Task: estimate the ML-r2SCANh result for Li2ZnGeO4 in Pmn21 (remark: without LO-TO splitting).
Answer: highest zone-center phonon 763 cm⁻¹

Q: What does ML-GW (G0W0@r2SCAN) give for Si8Ge16O47Se in P1?
A: The predicted band gap is 5.57 eV.

Q: What does ML-r2SCAN with HSE06 band edges give for the Li interstitial (Li_i) in Si3N4 in Fd-3m (in the growth environment that most promotes this defect) (remark: further charges may be stable)?
A: The formation energy with Fermi level in mid gap is 3.01 eV.

Task: estimate the ML-r²SCAN result for CaCo10P6 in Pnma.
Answer: predicted band gap 0.00 eV

Task: estimate the ML-r2SCAN+rVV10 result for a Nb3B4(001)/AlGaAs2(112) [zincblende (110)] junction (remark: this method failed a lab check).
Answer: work of separation 2.74 J/m²

Q: What does ML-r²SCAN give for YGd3(BO3)3(OH)3 in R3?
A: The shear modulus is 52 GPa.

Task: estimate the ML-r2SCAN+rVV10 result for amorphous Si82Al18 oxynitride with 56% N (remark: a learned potential made the glass).
Answer: formation energy -1.85 eV/atom

Q: What does ML-r2SCAN, quasi-harmonic to first order give for Yb2Pt3Al9 in C2/c?
A: The mean linear thermal expansion at 300 K by r2SCAN is 10.0 10⁻⁶/K.